Approximate values from a learned model (not calculations):

Q: What does ML-DFT-r2SCAN give for the (0 0 1) face of Ta4ZnB [P4/nbm]?
A: The vacuum work function is 4.7 eV.

Q: What does ML-r2SCAN+rVV10 give for the SnAs2 bilayer (remark: this method failed a lab check)?
A: The work of adhesion (Wad) is 0.35 J m-2.